Estimated by a model fitted to DFT

chalcopyrite-type CuPN<sub>2</sub> (101) covered by A15 Cr<sub>3</sub>Si (100) / surrogate r2SCAN+rVV10 (remark: this method failed a lab check: work of separation) / work per unit area to separate the interface into two free surfaces 3.5 J/m²
cubic Ge (100) covered by hexagonal NbN (10-12) / surrogate r2SCAN+rVV10 (remark: this method failed a lab check: work of separation) / work per unit area to separate the interface into two free surfaces 2.7 J/m²
cubic GaSb (111)A covered by cubic PbS (111) / surrogate r2SCAN+rVV10 / work per unit area to separate the interface into two free surfaces 0.7 J/m²
orthorhombic Mo<sub>2</sub>C (111) covered by CsCl-type LiTl (100) / surrogate r2SCAN+rVV10 / work per unit area to separate the interface into two free surfaces 2.5 J/m²
P4mm BaTiO3(100) on I-4 ZnAl2Se4(100) / surrogate r2SCAN+rVV10 / work per unit area to separate the interface into two free surfaces 0.4 J/m²
orthorhombic BaAg<sub>2</sub> (011) covered by MAX-phase Ti<sub>2</sub>AlN (0001) / surrogate r2SCAN+rVV10 / work per unit area to separate the interface into two free surfaces 2.2 J/m²
trigonal SnSe<sub>2</sub> (0001) covered by rhombohedral LiNbO<sub>3</sub> (11-20) / surrogate r2SCAN+rVV10 / work per unit area to separate the interface into two free surfaces 0.2 J/m²
Fm-3m Al(100) on Fm-3m Ag(111) / surrogate r2SCAN+rVV10 / work per unit area to separate the interface into two free surfaces 2.1 J/m²
tetragonal Zr<sub>2</sub>Si (101) covered by cubic Ir (111) / surrogate r2SCAN+rVV10 / work per unit area to separate the interface into two free surfaces 4.9 J/m²
ferroelectric orthorhombic ZrO<sub>2</sub> (100) covered by α-Th (110) / surrogate r2SCAN+rVV10 (remark: this method failed a lab check: work of separation) / work per unit area to separate the interface into two free surfaces 1.5 J/m²
Ca(001) on Ni2Si(101) (Co2Si structure) / surrogate r2SCAN+rVV10 (remark: this method has passed no lab check, and failed one on pairs that react) / reversible work per unit area to separate the interface into two free surfaces 2.5 J/m²
R-3m Ba2NF(01-12) on Fd-3m Si(111) / surrogate r2SCAN+rVV10 / work per unit area to separate the interface into two free surfaces 1 J/m²
cubic YMg (111) covered by fcc Pt (111) / surrogate r2SCAN+rVV10 / work per unit area to separate the interface into two free surfaces 4.5 J/m²
tetragonal Ga<sub>2</sub>AsP (100) [zincblende (110)] covered by tetragonal W<sub>5</sub>Si<sub>3</sub> (110) / surrogate r2SCAN+rVV10 (remark: this method failed a lab check: work of separation) / work per unit area to separate the interface into two free surfaces 2.3 J/m²
hexagonal AgCoO<sub>2</sub> (10-10) covered by cubic CdS (110) / surrogate r2SCAN+rVV10 / work per unit area to separate the interface into two free surfaces 0.8 J/m²
cubic ScPd<sub>3</sub> (111) covered by hexagonal WC (11-20) / surrogate r2SCAN+rVV10 / work per unit area to separate the interface into two free surfaces 4.2 J/m²
cubic CdS (110) covered by cubic RuSi (110) / surrogate r2SCAN+rVV10 / work per unit area to separate the interface into two free surfaces 1.4 J/m²
rhombohedral Ni<sub>3</sub>S<sub>2</sub> (10-11) covered by hexagonal Pt<sub>2</sub>Si<sub>3</sub> (10-10) / surrogate r2SCAN+rVV10 / work per unit area to separate the interface into two free surfaces 1.6 J/m²
loellingite FeAs<sub>2</sub> (101) covered by trigonal Ag<sub>2</sub>BaS<sub>2</sub> (10-11) / surrogate r2SCAN+rVV10 / work per unit area to separate the interface into two free surfaces 0.8 J/m²
I41md TaAs(001) on Fm-3m Co2FeAl(111) / surrogate r2SCAN+rVV10 / work per unit area to separate the interface into two free surfaces 5.5 J/m²
I4/mmm In(101) on Pmmn Cu3Ge(100) / surrogate r2SCAN+rVV10 / work per unit area to separate the interface into two free surfaces 1.5 J/m²
cubic LuRh<sub>2</sub> (100) covered by cubic ScS (100) / surrogate r2SCAN+rVV10 / work per unit area to separate the interface into two free surfaces 2.4 J/m²
cubic CsBr (100) covered by cubic FeNi<sub>3</sub> (111) / surrogate r2SCAN+rVV10 (remark: this method failed a lab check: work of separation) / work per unit area to separate the interface into two free surfaces 0.6 J/m²
CsCl-type SmRh (111) covered by cubic ErSb (100) / surrogate r2SCAN+rVV10 / work per unit area to separate the interface into two free surfaces 2.1 J/m²